Machine-learning estimates for possibly hypothetical materials:

[ML-r2SCAN+rVV10 and r2SCAN] K2S2 [P63/mmc]: hole Fröhlich parameter αh = 4.9
[ML-r2SCAN] tetragonal Cu₂MgO₂ [I4₁/amd], at 300 kelvin: median lifetime of heat-carrying phonons = 5.9 ps